Surrogate-model predictions

Task: estimate the ML-estimated HSE06 result for a vacancy of O next to interstitial N in monoclinic HfO2 (P21/c) (remark: shallow levels aren't counted).
Answer: (+4/+3) CTL above the VBM 1.29 eV